formula	space group	system	functional	remark	result
Mg3Ga12NiN12O4	R-3	-	ML-r2SCAN	-	hole effective mass m_h* 4.2 m_0
Tl(0001) on Si3N4(10−10) (β-silicon nitride structure)	-	-	ML-r2SCAN+rVV10	this method failed a lab check	interfacial work of separation 1.14 J/m2
F11 In2 Nb3 O9 Ta3	P4/mmm, no. 123	-	ML-PBEsol	-	bulk modulus 123 GPa
K2CrCuP2S7	P21/c	-	ML-GW (G0W0 from r2SCAN)	-	predicted electronic band gap 2.93 eV
C2 Cs2 Ir1	P-3m1, no. 164	(0001) surface, from the bulk band edges	ML-HSE06	-	IP 2.02 eV
Au1 Ga3 Y2	P3m1, no. 156	(10-13) surface	ML-r2SCAN	-	workfunction 3.68 eV
rubicline (RbAlSi3O8)	-	-	ML-r2SCAN	-	bulk modulus 49.3 GPa
Ba1 F7 Ga1 Zn1	P2_1/c, no. 14	S_F center	ML-HSE06	further charges may be stable	transition level ε(0/1−) measured from the VBM 3.72 eV